Learned estimates of DFT results for materials that may not exist:

When amorphous Ti51S49 is calculated with ML-DFT-r2SCAN (remark: a learned potential made the glass), the static relative permittivity is 18.
When amorphous Ge37Si8Sb15S40 is calculated with ML-r2SCAN+D3 (remark: a learned potential made the glass), the per-atom formation energy is -0.2 eV atom⁻¹.
When a-SiTeSe (atomic ratio Si:Te:Se = 12:59:29) is calculated with ML-r2SCAN+D3 (remark: a learned potential made the glass), the predicted electronic band gap ignoring tail states is 1.1 eV.
When Ca4 O9 V2 (P2₁/c) is calculated with ML-DFT-HSE06, the predicted bandgap is 4.3 eV.
We ran ML-r2SCAN with hybrid band edges on 3C-SiC covered by a-ZrO₂ (remark: a learned potential made the glass; this method failed a lab check) and found that its conduction-band edge of ZrO₂ above that of 3C-SiC is 1.9 eV.
When C₂₄H₂₈Nd₂S₂₆ (P1̄) is calculated with ML-DFT-HSE06 (remark: 4f levels left out), the predicted bandgap is 1.2 eV.
When the Mg(0001)/ScB₂(112̄0) interface, fit 4 is calculated with ML-r2SCAN+rVV10 (remark: this method failed a lab check), the work of interfacial separation is 2.1 J/m².
We ran ML-r2SCAN with HSE06 band edges on F(O) in gurimite (Ba₃V₂O₈) (growth conditions most conducive to defect formation) (remark: further charges may be stable) and found that its E_form (E_F at midgap) is 0.0 eV.
When the (102) surface of Mn4Se3S (P2/m) is calculated with ML-r2SCAN+rVV10, the E_vac − E_VBM is 4.9 eV.
We ran an ML model of a dielectric-dependent hybrid + spin-orbit coupling on BaTiO3/BiAl0.5Y0.5O3 on SrHfO3(001) (remark: this method failed a lab check) and found that its conduction-band edge of BiAl₀.₅Y₀.₅O₃ above that of BaTiO₃ is 0.7 eV.
We ran ML-DFT-r2SCAN on As3 Cu4 Na1 O12 (C2/c) and found that its bulk modulus is 88 GPa.
When a tetragonal YSi₂(001)/CdZnTe₂(112) [zincblende (110)] Schottky contact is calculated with ML-r2SCAN+rVV10 with HSE06 band edges (remark: this method failed a lab check), the electron injection barrier is 0.8 eV.
When B4 Ni5 Y2 (C2/m) is calculated with ML-DFT-r2SCAN, the room-temperature resistivity is 47 uOhm cm.
When Co(La) in Cd4 La6 Mg7 Te20 (Fdd2) is calculated with ML-DFT-HSE06 (remark: further charges may be stable), the trap level E_t − E_v (+/0) is 0.0 eV.
When Al1 Na1 Sn5 (P1) is calculated with ML-DFT-HSE06, the predicted bandgap is 0.6 eV.
When Zr(0001) on top of YF₃(001) is calculated with ML-r2SCAN+rVV10 with HSE06 band edges, the electron injection barrier is 3.1 eV.
We ran ML-r2SCAN+rVV10 on the trigonal Si₃N₄(101̄0)/Pb₂ZrTiO₆(110) [perovskite (100)] interface (remark: this method failed a lab check) and found that its work of interfacial separation is 2.7 J/m².
We ran ML-r2SCAN+rVV10 on the ScPt(110)/LiF(100) interface (remark: this method failed a lab check) and found that its work of interfacial separation is 0.5 J/m².
We ran ML-DFT-r2SCAN on a (110) slab of Cu1 Mn1 S2 (C2/m) and found that its work function is 5.5 eV.
When Ge1 Se3 Si1 (P2₁/c) is calculated with ML-r2SCAN+rVV10 (remark: without LO-TO splitting), the highest-frequency Γ mode without LO–TO splitting is 479 1/cm.
When Sb(0001) on NaTaO3(001) (orthorhombic perovskite structure) is calculated with ML-r2SCAN+rVV10 (remark: this method failed a lab check), the work of separation (WoS) is 0.3 J/m².
We ran ML-r2SCAN+rVV10 on Co(0001) on top of MoC(101̄0) (remark: this method failed a lab check) and found that its work of separation (WoS) is 4.8 J/m².
We ran ML-r2SCAN+rVV10 on AlS (R-3m) and found that its shear modulus of elasticity is 22 GPa.
When amorphous 63.2Ta<sub>2</sub>O<sub>5</sub>–25.5In<sub>2</sub>O<sub>3</sub>–11.3SnO<sub>2</sub> (mol%) is calculated with ML-DFT-r2SCAN (remark: a learned potential made the glass), the static relative permittivity is 18.
We ran ML-r2SCAN+rVV10 on the ZrNCl monolayer/Cu(111) interface and found that its work of separation without relaxation is 0.4 J/m².
We ran ML-r2SCAN with HSE06 band edges on S(Mg) in Mg2 S1 Te1 (R3m) (remark: further charges may be stable) and found that its trap level E_t − E_v (+/0) is 0.4 eV.
When As3 Ga2 In3 P2 (Cmc2₁) (temperature: 300) is calculated with ML-DFT-r2SCAN, the isotropic average of the lattice thermal conductivity tensor at 300 K without isotopic disorder (phonon Boltzmann equation, r2SCAN meta-GGA) is 19 W/m-K.
We ran ML-r2SCAN with HSE06 band edges on Ca(Mg) in Ca2 Mg1 O6 W1 (P2₁/m) (growth conditions most conducive to defect formation) (remark: further charges may be stable) and found that its E_form (E_F at midgap) is 1.0 eV.
We ran ML-DFT-r2SCAN on the Br impurity in Ni at T = 850 K and found that its free energy of solute segregation to grain boundaries is -1.2 eV.
We ran ML-DFT-HSE06 on a-SiAsTeSe (atomic ratio Si:As:Te:Se = 8:29:14:49) (remark: a learned potential made the glass) and found that its predicted electronic band gap ignoring tail states is 2.1 eV.
When a (011̄2) slab of La4 O9 Sr3 (R3̄) (from the bulk band edges) is calculated with ML-DFT-r2SCAN, the E_vac − E_VBM is 4.1 eV.
We ran ML-r2SCAN+rVV10 on the FeRh(100)/SrTiO₃(100) interface (remark: this method failed a lab check) and found that its work of interfacial separation is 2.5 J/m².